Machine-learning estimates, not calculations

## Ni (001)/B-ended MoB2 (0001) interface
ML-predicted r²SCAN+rVV10 results
remark: this method has passed no lab check, and failed one on pairs that react
work of separation W_sep: 4.83 J m-2

## P4/mbm Hf3Ge2(110) on P42/nmc ZrO2(100)
ML-predicted r²SCAN+rVV10 results
remark: this method failed a lab check: work of separation
work of separation W_sep: 2.46 J m-2

## I41/amd ThSiO4(110) on 4H SiC(10-10)
ML-predicted r²SCAN+rVV10 results
work of separation W_sep: 1.5 J m-2

## tetragonal MoO2 (001)/Mo3Ge (100) interface
ML-predicted r²SCAN+rVV10 results
work of separation W_sep: 3.36 J m-2